These calculated values have been blurred a little, so none is exact.

Note that the approximate HSE transition level above valence band (0/-1) for a carbon-on-silicon antisite defect next to a nitrogen-for-carbon substitution (C_Si–N_C) in 4H-silicon carbide is about 2.58 eV.
For a system consisting of N on C's site next to a vacancy of C in 3C-SiC (F-43m), the approximate HSE binding energy (positive if they attract) (N_C(+1) + v_C(+1) → N_C–v_C(+2)) is about -0.80 eV.
If you need the migration barrier (in all three dimensions) for vacancy-mediated sulfur diffusion on the oxygen sublattice in anatase titanium dioxide (doubly positive), approximate HSE gives 2.02 eV.
The value we adopt for the approximate HSE top of the highest hop in which the guest moves of vacancy-mediated chlorine diffusion on the fluorine sublattice in fluorite-type calcium fluoride (singly positive) is 0.45 eV.
In approximate HSE, the metastable transition level below conduction band (+4/+3) associated with C on O's site next to C on O's site in monoclinic HfO2 (P21/c) (remark: C_O–C_O(+4) has rearranged away from the named sites; a level of C_O–C_O may be missing) is about 2.4 eV.
Entry for a calcium-for-aluminum substitution next to a gallium-for-aluminum substitution (Ca_Al–Ga_Al) in α-alumina (remark: some electrons of Ca_Al–Ga_Al(-3) may be the host's own): approximate HSE metastable transition level below conduction band (-2/-3) = about 0.67 eV.
According to approximate HSE, the migration barrier (in all three dimensions) for vacancy-mediated arsenic diffusion on the silicon sublattice in diamond-cubic silicon (singly negative, unpaired electrons: 2) (remark: If the spin changes on the way, to 0 unpaired electrons, the barrier in r2SCAN could be as low as 1.15 eV; If the spin changes on the way, to 0 unpaired electrons, the barrier in HSE06 could be as low as 1.19 eV) equals about 1.16 eV.
The approximate HSE number for the transition level below conduction band (0/-1) of Zr vacancy in HfZrO4 (Pc, an ordered alloy) (remark: v_Zr(0) can rearrange into a lower defect; the host may rearrange around v_Zr(0); the host may rearrange around v_Zr(-1); v_Zr can rearrange into a lower defect) is about 4.50 eV.
Approximate HSE binding energy (positive if they attract) (between neutral defects) for interstitial hydrogen next to interstitial hydrogen (Hᵢ–Hᵢ) in baddeleyite (zirconia): about 2.85 eV.
The short answer is that the approximate r²SCAN segregation energy (from the interior of Ge) for H as an interstitial at the interface of Si0.5Ge0.5 on Ge(001) (0.78×10¹⁴ per cm²) (remark: the alloy is an ordered stand-in) is about -0.15 eV.
Result for diffusion of interstitial gallium in α-quartz germanium dioxide (singly positive) (remark: The lowest form's or the saddle's largest moves, in the smaller cell and then in HSE06, add up to over 0.8 Å, so HSE06's value is less sure), approximate r²SCAN level, migration barrier (along [0 0 1]): about 1.03 eV.
For diffusion of interstitial indium in bulk 2H-tungsten disulfide (singly positive) (remark: r2SCAN's barrier changed by -0.28 eV from the smaller supercell to the larger, so it may not be converged in the cell's size), the approximate r²SCAN migration barrier (within the (0 0 1) plane) is 1.73 eV.
In this work, the partition energy (inside Al0.5Ga0.5As less inside GaAs) for interstitial H at the Al₀.₅Ga₀.₅As/GaAs(001) interface (1.56×10¹⁴ per cm²) at the approximate r²SCAN level is -0.1 eV.
If you need the hole barrier from the first layer into the second for the AlₓGa₁₋ₓN (x = 0.4375)/AlₓGa₁₋ₓN (x = 0.3125) interface (substrate: GaN(0001)) (remark: this method failed a lab check: barrier for holes), approximate HSE06 with spin–orbit coupling gives about -0.14 eV.
